Estimates for ideal, clean interfaces

| formula | method | remark | ideal work of separation (W_sep) [J m-2] |
|---|---|---|---|
| WC (10-10) (P-6m2) with an Y4C5 (100) (Pbam) overlayer | surrogate r2SCAN+rVV10 | - | 2.3 |
| CuNbO3 (110) (C2/m) with a TiRe (110) (Pm-3m) overlayer | surrogate r2SCAN+rVV10 | this method failed a lab check: work of separation | 2.9 |
| Zr5Te4 (110) (I4/m) with an YAg (110) (Pm-3m) overlayer | surrogate r2SCAN+rVV10 | - | 1.5 |
| RbAu (110) (Pm-3m) with a Hf3AlN (001) (Cmcm) overlayer | surrogate r2SCAN+rVV10 | this method failed a lab check: work of separation | 1.7 |